crystal, space group, functional, worst-axis resistivity scaling figure of merit ρ_0 × λ [×10⁻¹⁶ Ω m²]
Hf9ZrVNi10Ir3, Cmme, ML-r²SCAN, 40.5
CrHg₂La₄RuTi, C2/c, ML-r²SCAN, 39.2
Rh2Pd4Ni5, C2/m, ML-r²SCAN, 12.8
GeLaZn, P6̄m2, ML-r²SCAN, 23.6
Al₂Pd₃Y₅, R3̄m, ML-r²SCAN, 28.1
Cr₆FeRu, P4/mmm, ML-r²SCAN, 28.6
Al₄SiTi₅, P4/m, ML-r²SCAN, 22.1
CoPdSe₂Te₂, P2/m, ML-r2SCAN+rVV10, 33.6
Au₄Ba₂GaPt₃, P4̄m2, ML-r²SCAN, 44.1
AsCrTe₄Ti, Cm, ML-r²SCAN, 128
Al₂GaTc₂Zn, P4/mmm, ML-r²SCAN, 17.8
B₄NbSc, P6/mmm, ML-r²SCAN, 21.9
Mg2Au8Zn, Immm, ML-r²SCAN, 16.1
IrPd₂Ta, I4/mmm, ML-r²SCAN, 20.2
BiHfPd₂, P4/mmm, ML-r²SCAN, 27.2
AgLi, I4₁/amd, ML-r²SCAN, 12.9
BaGe₂RhSn, I4mm, ML-r²SCAN, 23.3
NaO₃Tc, Pnma, ML-r²SCAN, 38.0
MnN₄NbZr₂, P2/m, ML-r²SCAN, 20.6
NiPSr, I4₁md, ML-r²SCAN, 26.7
La₈NiRh₅, I4̄, ML-r²SCAN, 35.5
Ge₃Hf₅Si, Pmmm, ML-r²SCAN, 30.9
In15AuGa4, P4/mmm, ML-r2SCAN+rVV10, 11.0
VIr6Si5, Cmmm, ML-r²SCAN, 57
BBa₂BiP, P6/mmm, ML-r2SCAN+rVV10, 189
Re2RuP3, Pnma, ML-r²SCAN, 34.8
Al₃In₂La₃Pt, P6̄2m, ML-r²SCAN, 40.2
Ca3Rh2PdSn3, P-62m, ML-r²SCAN, 23.0
Ni₂SnY, P6₃/mmc, ML-r²SCAN, 19.0
AsB₁₁Fe₂₃Ti₆, Pnma, ML-r²SCAN, 37.6
MnRhTa₂, P4/mmm, ML-r²SCAN, 14.9
LaSr₂Zn, P4mm, ML-r²SCAN, 99